Q: What does ML-r²SCAN give for Pd2CuIr2Ga (No. 12)?
A: The bulk modulus K is 225 GPa.